ML estimates for materials that may not exist (not simulated directly)

ML-r2SCAN+rVV10 gives the monolayer Bi<sub>2</sub>Te<sub>3</sub>/NiAl (110) interface a work per unit area to rigidly separate the interface of 1.00 J/m2.
ML-r2SCAN+rVV10 predicts that the monolayer SnS<sub>2</sub>/Cu (111) interface has a work per unit area to rigidly separate the interface of 1.96 J/m2.